Machine-learning estimates, not calculations

Task: estimate the ML-HSE06 result for the nearest-neighbour pair of Be on the B sublattice and the Ni_i defect in c-BN.
Answer: binding energy of the neutral pair 4.56 eV

Q: What does surrogate HSE06 give for a B_Ge substitution paired with a Pt atom occupying a Ge site in zinc-blende SiGe (space group F-43m) (an ordered alloy)?
A: The binding energy with pair and constituents neutral is 0.41 eV.

Task: estimate the ML-HSE06 result for the Fe_In-Mo_In complex in c-In2O3.
Answer: binding energy evaluated at the host's own trapped hole's level -0.23 eV

Task: estimate the ML-estimated HSE06 result for Mn occupying one Ga site and the Na interstitial side by side in hexagonal GaN.
Answer: complex binding energy with E_F at the valence band's top -0.66 eV